According to ML-r2SCAN+rVV10, the (100) Ge4Se3Te surface [Pmn2_1] has a γ_surf of 0.30 J/m^2.
According to ML-HSE06, N_O in C2MgO4 [Pmna] (remark: further charges may be stable) has a (0/-) defect level above the top of the valence band of 2.91 eV.
According to ML-r2SCAN+U, the (211) CCaO3 surface [P2_12_12_1] (from the bulk band edges) has an ionization energy of 6.86 eV.
According to ML-r2SCAN, largely disordered Sc/a-Al2O3 (remark: a learned potential made the glass; this method failed a lab check) has an effective metal work function of 3.33 eV.
According to ML-HSE06 + SOC, an AlAs0.125P0.8125Sb0.0625/Ga0.5In0.5P heterostructure grown on Si0.25Ge0.75(001) (remark: this method failed a lab check) has a band offset VBM(AlAs0.125P0.8125Sb0.0625) − VBM(In0.5Ga0.5P) of -0.16 eV.
According to ML-r2SCAN, BePt on amorphous SiO2 (remark: a learned potential made the glass; this method failed a lab check) has an effective metal work function of 4.33 eV.
According to ML-r2SCAN, BiCuS3Sr [P2_1/m] has an electronic part of the relative permittivity at the r²SCAN level of 7.62.
At the ML-r2SCAN+rVV10 level, the (110) surface of MgBeH4 [I41/amd] shows a γ_surf of 0.54 J/m^2.
According to ML-r2SCAN, BaRhIrCu [P4mm] has a plasma frequency of 3.63 eV.
According to ML-HSE06 + SOC, a Ga0.75In0.25Sb/Ga0.25In0.75P heterostructure grown on InP0.75Sb0.25(001) (remark: this method failed a lab check) has a band offset CBM(In0.75Ga0.25P) − CBM(In0.25Ga0.75Sb) of -0.37 eV.
At the ML-r2SCAN+rVV10 level, the interface between Pt(111) and Ni2B(101) (remark: this method failed a lab check) shows an ideal work of separation (W_sep) of 4.27 J/m^2.
At the ML-r2SCAN+rVV10 level, C12H30V2O14 [P1] shows a predicted electronic band gap of 2.28 eV.
At the ML-r2SCAN+rVV10 level, the (001) C12H6Br2Cu2PtNi8 surface [C2/c] (from the bulk band edges) shows an ionization energy of 5.13 eV.
According to ML-HSE06 + SOC, an In0.125Al0.375Ga0.5As/MgSe0.75S0.25 heterostructure grown on InP(001) (remark: this method failed a lab check) has a band offset VBM(In0.125Al0.375Ga0.5As) − VBM(MgS0.25Se0.75) of 1.89 eV.
At the ML-r2SCAN+rVV10 level, P63/mmc PtSb(10-11) on Fm-3m LiCl(100) (remark: this method failed a lab check) shows a separation work of 0.41 J/m^2.
According to ML-r2SCAN+rVV10 with HSE06 band edges, Na_i in Na8Nb3S22Si [Pccn] (in the growth that favours it most) (remark: further charges may be stable) has a defect formation energy E^f for a mid-gap Fermi level of 0.97 eV.
At the ML-r2SCAN with HSE06 band edges level, the W2B/Si(001) contact (remark: this method failed a lab check) shows an E_c − E_F at the interface of 0.49 eV.
At the ML-r2SCAN+U level, Ag6Mo2O9 [R-3m] shows an incompressibility of 61 GPa.
According to ML-r2SCAN+rVV10, amorphous Si0.98Mg0.02Ox (remark: a learned potential made the glass) has a density of 2.23 g cm⁻³.
According to ML-r2SCAN with HSE06 band edges, F on O's site in Ca2Hg2MoSO8 [P21/c] (remark: further charges may be stable) has a (+/0) defect level above the top of the valence band of 1.93 eV.
At the ML-r2SCAN+rVV10 level, CsGeS3Y [P2_1/m] (at 300 K) shows an isotopically pure lattice thermal conductivity of 1.87 W/mK.
According to ML-r2SCAN+rVV10, amorphous silicon zinc oxynitride (Si0.82Zn0.18O0.799N0.681) (remark: a learned potential made the glass) has a per-atom formation energy of -1.87 eV per atom.
At the ML-r2SCAN with HSE06 band edges level, the Zn/O-terminated diamond(110) contact (remark: this method failed a lab check) shows an E_c − E_F at the interface of 3.72 eV.
According to ML-r2SCAN+U, FeO6PbTi2 [P4_2/nmc] has an electron effective mass m* of 1.31 m0.
According to ML-r2SCAN+rVV10 with HSE06 band edges, La_Sr in Mn2Sb2Sr [P-3m1] (remark: further charges may be stable) has a (+/0) defect level above the top of the valence band of 0.86 eV.
According to ML-r2SCAN+rVV10, hexagonal TaS2(0001)/tetragonal Ba2OTe(001) (remark: this method failed a lab check) has a separation work of 0.52 J/m^2.
At the ML-r2SCAN level, Ba6NiSb4SiSr6 [P-62m] shows a predicted electronic band gap of 0.04 eV.
According to ML-r2SCAN+rVV10, orthorhombic Sr2In2O5(100)/tetragonal CuAu(001) (remark: this method failed a lab check) has a separation work of 2.52 J/m^2.
At the ML-r2SCAN+rVV10 level, CdMgSTe [R3m] shows an electron effective mass m* of 0.194 m0.
According to an ML model of a dielectric-dependent hybrid + SOC, PbHfO3/Ba0.5Sr0.5GeO3 on CaZrO3(001) (remark: this method failed a lab check) has a band offset VBM(PbHfO3) − VBM(Ba0.5Sr0.5GeO3) of 0.61 eV.
At the ML model of a learned potential level, amorphous Ge20Al17Sb4Te36Se23 shows a density of 4.80 g cm⁻³.
According to ML-HSE06 + SOC, a Zn0.875Cd0.125O/In0.0625Al0.75Ga0.1875N heterostructure grown on Mg0.375Zn0.625O(0001) (remark: this method failed a lab check) has a band offset VBM(Cd0.125Zn0.875O) − VBM(In0.0625Al0.75Ga0.1875N) of 0.51 eV.